Estimates, from a fitted model

# ML-estimated longitudinal acoustic velocity [m/s]; ML-estimated bulk modulus [GPa]; ML-estimated fusion temperature [K]
Ca2Ge3S8 is 4649 41 1059
SrPdSb is 3836 60 1422
PCo2Te3 is 4208 70 1137
Mg2Si0.44Sn0.528Bi0.01Pd0.022 is 5768 48 1154
AlN0.999O0.001 is 10975 210 2979
Mg2Si0.49Sn0.47Ba0.03Bi0.01 (Fm-3m, No. 225) is 5866 47 1205
SrAgN is 4445 69 1286
YCu3 is 4294 90 1177
Ag2PbTe2O14H12 is 3771 42 642
LuCoN2 is 5759 190 1919
AgCdInS3 is 4044 55 1241
BaNd2CdS5 is 4413 62 1668
ZnAs4Fe4S is 4992 90 1178
Si3N3.84C0.16 is 11792 250 2249
Be2SiS0.4O3.6 is 10139 170 1893
PrFe4Te12 is 3774 59 1212